Output of a DFT surrogate (not first-principles results).

At the ML-r2SCAN+rVV10 level, CsSr2Cl5 [P21/c] shows an ω_LO,max at Γ of 252 cm^-1.